Surrogate-model predictions

formula; system; method; result
wurtzite GaN; Li on Ga's site next to interstitial O; ML-HSE06; equilibrium binding energy at mid-gap 1.06 eV
4H-SiC; one Te atom in place of a host C atom and an empty C lattice site on neighbouring sites; ML-estimated HSE06; binding energy (positive if they attract) (Fermi level at the valence band's top) -0.47 eV
polar orthorhombic HfO2; complex of calcium substituting for hafnium and lanthanum substituting for hafnium; ML-HSE06; pair binding energy at total charge +1 0.71 eV